BaP8 (barium phosphide) [P-1], phosphorus-site sulfur, in the growth that favours it most; ML-r2SCAN with HSE06 band edges (remark: further charges may be stable); energy of defect formation with the Fermi level at the gap centre: 1.4 eV
amorphous Ca58Ti42 oxide; ML-r2SCAN (remark: a learned potential made the glass); static k value: 17
interface of KNb0.5Sb0.5O3 with K0.5Na0.5Ta0.5Nb0.5O3, (001) orientation, at the in-plane lattice constant of PrScO3; an ML model of a dielectric-dependent hybrid + SOC (remark: this method failed a lab check); CBO (second layer relative to the first layer): -0.6 eV
MgCr2HfO6 (magnesium chromium hafnium oxide) [R3]; ML-r2SCAN+U; hole effective mass m_p*: 8 mₑ
Ca3MoN4 [P-1]; ML-PBEsol; K_0: 86 GPa
Sc4MgS3 (scandium magnesium sulfide) [I4/mmm], (100) surface plane; ML-r2SCAN; surface formation energy: 0.7 J/m2
Pb2HfReO6 (lead hafnium rhenium oxide) [C2/m]; ML-r2SCAN; electron effective mass: 0.6 mₑ
amorphous B56C35K9 oxide; ML-r2SCAN+rVV10 (remark: a learned potential made the glass); formation energy E_f: -2.4 eV per atom
LaSF(001) (P4/nmm) contacted by Mo(110) (Im-3m); ML-r2SCAN+rVV10 with HSE06 band edges (remark: this method failed a lab check); electron injection barrier: -0.2 eV
As3P6TeO24 [R3]; ML-r2SCAN; shear modulus of elasticity: 31 GPa
a-SiO2-Ta2O5 (29.9 mol% Ta2O5, balance SiO2); ML-r2SCAN+rVV10 (remark: a learned potential made the glass); density ρ: 4.7 g/cm3
BiF5 (bismuth fluoride) [I4/m]; ML-HSE06; high-frequency dielectric constant: 2.4
interface of In0.5Al0.5As with In0.1875Al0.8125As0.375Sb0.625, (001) orientation, at the in-plane lattice constant of InP; ML-HSE06 + SOC (remark: this method failed a lab check); VBO (first layer relative to the second layer): -0.6 eV
amorphous Sr62La38 oxynitride with 50% N; ML-r2SCAN with HSE06's shift (remark: a learned potential made the glass; this method failed a lab check); predicted optical band gap (Tauc): 2.4 eV
RuAl(110) in contact with Bi2O3(010); ML-r2SCAN+rVV10 with HSE06 band edges; electron injection barrier: 1.2 eV
Y4AlZnIrAu5 [Pm]; ML-r2SCAN; free-carrier plasma frequency: 3.5 eV